Machine-learning estimates, not calculations

Crystal  Functional  Remark  Result
Ra(110) (Im$\bar{3}$m) on top of Ti$_2$InN(0001) (P6$_3$/mmc)  ML-predicted r2SCAN+rVV10  -  work of interfacial separation 1.5 J m-2
ScAl$_3$(100) (Pm$\bar{3}$m) on top of LiI(110) (Fm$\bar{3}$m)  ML-predicted r2SCAN+rVV10  this method failed a lab check: work of separation  work of interfacial separation 0.4 J m-2
TiN(001) on TiO2(001) (brookite structure)  ML-predicted r2SCAN+rVV10  this method failed a lab check: a work of adhesion's change between two substrates  work of separation (WoS) 1.4 J m-2
6H SiC(0001)B on top of LiRhO$_2$(0001) (R$\bar{3}$m)  ML-predicted r2SCAN+rVV10  -  work of interfacial separation 2.1 J m-2